At the ML model of a dielectric-dependent hybrid with spin–orbit coupling level, the junction between β-Al₀.₅In₀.₅GaO₃ and β-Ga₂O₃ (substrate: β-Al₁.₅In₀.₅O₃(2̄01)) (remark: this method failed a lab check) shows a conduction band offset ΔE_c (positive if lower in the first layer) of -0.14 eV.
According to ML-r²SCAN+rVV10, amorphous C50Si32H18 at 2.062 g/cm³ (remark: a learned potential made the glass) has a per-atom formation energy of 0.28 eV per atom.
At the ML-RPBE level, PdNi₂(101) surface (space group Pnnm) shows an O adsorption energy (RPBE) of 0.54 eV.
According to ML-r2SCAN meta-GGA, Cu₅AuGa₄ (space group P4/mmm) has a bulk modulus K of 129 GPa.